Estimated by a model fitted to DFT

Calculations on Ag on C's site next to interstitial Be in 4H-SiC [P63mc] with ML-HSE06 hybrid DFT (remark: shallow levels aren't counted) yield an acceptor ionization energy (−/0) of 2.09 eV. With ML-predicted HSE06 hybrid DFT, we obtain for I on O's site next to Zr on Ga's site in β-Ga2O3 [C2/m] an E_bind for neutral defects (energy cost of separating the pair) of -0.68 eV. With ML-predicted HSE06 hybrid DFT, we obtain for Mn on Hf's site next to Ta on Hf's site in monoclinic HfO2 [P21/c] an E_bind for (Mn_Hf-Ta_Hf)[2−] from Mn_Hf[2−] + Ta_Hf[0] (energy cost of separating the pair) of 0.4 eV. With estimated HSE06 hybrid DFT, we obtain for the (Hf_Ga–V_Ga) defect complex in wurtzite gallium mononitride an E_bind for (Hf_Ga-V_Ga)[+] from Hf_Ga[+] + V_Ga[0] (energy cost of separating the pair) of 0.41 eV. Calculations on Nb on Zr's site next to W on Zr's site in monoclinic ZrO2 [P21/c] with ML-estimated HSE06 hybrid DFT yield an E_bind for Fermi level at the host's own trapped hole's level (energy cost of separating the pair) of -0.14 eV. With ML-HSE06 hybrid DFT, we obtain for the (Hf_Al–C_i) defect complex in theta-aluminum(III) oxide an E_bind for (Hf_Al-C_i)[+] from Hf_Al[+] + C_i[0] (energy cost of separating the pair) of 0.53 eV.